These calculated values have been blurred a little, so none is exact.

Checked the approximate r²SCAN three-dimensional migration energy for La_i diffusion in zinc blende ZnTe (q=+3) (remark: The r2SCAN search in the smaller supercell gave a path whose top lies 0.3 eV above this path's highest saddle in that same cell) and got 0.7 eV.
The migration barrier in the (0 0 1) plane that approximate r²SCAN assigns to diffusion of the Sc_Y-V_Y complex in rhombohedral YOF (q=-3) is 3.22 eV.
We consider P_i diffusion in zinc blende GaSb (q=-1) (remark: The final single points moved r2SCAN's barrier by +0.25 eV, so it depends on the k-points, or on which electronic state a run finds), for which the approximate r²SCAN three-dimensional migration energy is about 0.64 eV.
For the three-dimensional migration energy of In_i diffusion in bixbyite Y2O3 (q=+1), approximate HSE06 yields about 1.0 eV.
For the three-dimensional migration energy of F_i diffusion in rhombohedral LiTaO3 (q=+1) (remark: The r2SCAN search in 80 sites also met a path whose top is at only about 2.2 eV; At the highest saddle the closed shell isn't the lowest electronic state), approximate r²SCAN yields about 2.45 eV.
As for Ge migration by the interstitial mechanism in SrTiO3 (I4/mcm, tetragonal, charge +4), the three-dimensional migration energy with approximate r²SCAN comes out at about 0.14 eV.
Going by approximate HSE06, the three-dimensional migration energy for Cl_i diffusion in zinc blende InP (q=-1) should be about 0.37 eV.
Question: For In migration by the interstitial mechanism in YOF (R-3m, rhombohedral, charge +3) (remark: r2SCAN's barrier changed by +0.36 eV from the smaller supercell to the larger, so it may not be converged in the cell's size; In r2SCAN the search met a form with two or more host atoms on other elements' sites, 3.2 eV under the path's top; The lowest form's or the saddle's largest moves, in the smaller cell and then in HSE06, add up to over 0.8 Å, so HSE06's value is less sure), what is the migration barrier in the (0 0 1) plane in approximate r²SCAN? Answer: about 3.2 eV.
For N_i diffusion in bulk 2H-WSe2 (q=0, unpaired electrons: 1), the approximate HSE06 migration barrier in the (0 0 1) plane is about 2.1 eV.
